Machine-learning estimates for known or invented materials (not first-principles results):

[ML-r²SCAN] O6 Sr1 Te1 Ti1 in C2: shear modulus = 47.9 GPa
[ML-r²SCAN+rVV10] rock salt-structured HfN(001) with a Mg(0001) overlayer (remark: this method failed a lab check): work of separation = 1.50 J/m²
[ML-r²SCAN with HSE06 band edges] CaMg2/CdZnTe2(110) contact (remark: this method failed a lab check): electron barrier = 0.13 eV
[ML-HSE06] SrCd2O3 in Immm, N on O's site (remark: further charges may be stable): transition level above valence band (+1/0) = 0.58 eV
[ML-r²SCAN+rVV10] monolayer BiOBr on ZrSiTe: unrelaxed work of separation = 0.21 J/m²
[ML-r²SCAN with HSE06's shift] amorphous P18In16Ag8Te58 (remark: a learned potential made the glass; this method failed a lab check): estimated Tauc gap = 0.61 eV
[ML-RPBE] Ce2P2Mg in C2/c, (11-1) surface: adsorption energy of N by RPBE = -1.46 eV
[ML-r²SCAN with hybrid band edges] a-Ga0.6Al0.4O1.5 on top of Si (remark: a learned potential made the glass; this method failed a lab check): electron barrier = 0.01 eV
[ML-r²SCAN] Ge4 K4 Li2 O13 Ti1 in P4nc: shear modulus = 30.1 GPa
[ML-r²SCAN with HSE06's shift] amorphous Zr41Ti34Ge21Nb4 oxide (remark: a learned potential made the glass; this method failed a lab check): estimated Tauc gap = 4.36 eV
[ML-r²SCAN with hybrid band edges] a-In0.8Zr0.2O0.97N0.42 on top of InGaAs2 (remark: a learned potential made the glass; this method failed a lab check): electron barrier = -0.07 eV
[ML-r²SCAN] IrP3O9 in C2/c: hole mass = 4.9 m_e
[ML-r²SCAN] B4H10 (tetraborane) in P21/c: shear modulus = 4.37 GPa
[ML-r²SCAN] CuGa2/diamond(111) contact: interface energy = 3.14 J/m²
[ML-r²SCAN+rVV10] amorphous Ge0.41Te0.54Se0.05 (remark: a learned potential made the glass): Young's modulus = 25.2 GPa
[ML-r²SCAN] VN/InGaP2(110) contact: interface energy = 0.99 J/m²
[ML-r²SCAN and r²SCAN+rVV10] PtSe2 in P-3m1: electronic permittivity = 20.2
[ML-r²SCAN] As1 Ca1 Rh6 in P4/mmm: plasma frequency = 4.16 eV
[ML-r²SCAN] Ni3Ti–a-Al2O3 interface, with 4.5 O/nm² at the interface (remark: a learned potential made the glass; this method failed a lab check): effective work function = 4.69 eV
[ML-r²SCAN] Be1 Cd1 K2 Se7 Sn2 in Pbca, (100)-oriented surface: ionization potential = 5.31 eV
[ML-r²SCAN+rVV10] BaBS3 in P1 (remark: without LO-TO splitting): highest zone-center phonon = 939 cm-1
[ML-HSE06] Ag3Rh(AsO4)2 in C2/m, (131) surface, from the bulk band edges: ionization potential = 6.71 eV
[ML-r²SCAN+rVV10] orthorhombic Ca2Ge(001) covered by cubic Si(110), coincidence cell 2 (remark: this method failed a lab check): work of separation = 1.75 J/m²
[ML-r²SCAN+rVV10] Cs1 O4 Rb1 Sc2 in P4/nmm, (101)-oriented surface: ionization potential = 3.78 eV
[ML-rev-vdW-DF2] Ba1 P2 Sn2 in R-3m: formation energy = -0.55 eV/atom
[ML-r²SCAN] LaNi4As2 in P42/mnm: shear modulus = 59 GPa
[ML-r²SCAN+rVV10] Bi2Te3 monolayer/Pd(100): unrelaxed work of separation = 2.42 J/m²
[ML-r²SCAN+U] Mn1 O9 Ra3 Zr2 in P-3m1: electron effective mass = 3.3 m_e
[ML-r²SCAN+rVV10] Ag1 K3 Mo2 O8 in P-3m1: shear modulus = 15.7 GPa
[ML-r²SCAN+rVV10] H3 N3 Si9 in P21: electron effective mass = 0.55 m_e
[ML-r²SCAN+rVV10 with HSE06 band edges] Fm-3m Ar(100) on I-42d CuInS2(110): valence offset (film less substrate) = -5.46 eV
[ML-r²SCAN] C1 Fe3 W1 in P4/mmm: estimated band gap = 0.00 eV